Surrogate-model predictions

## wurtzite BeO, F at a site normally held by O with an interstitial Fe atom as its nearest neighbour
ML-predicted HSE06 results
remark: shallow levels aren't counted
ε(+2/+1) − E_V: 4.37 eV

## bixbyite Y2O3, one Fe atom in an interstitial position and a single Cl interstitial side by side
ML-predicted HSE06 results
remark: shallow levels aren't counted
0/-1 level, VBM-referenced: 4.09 eV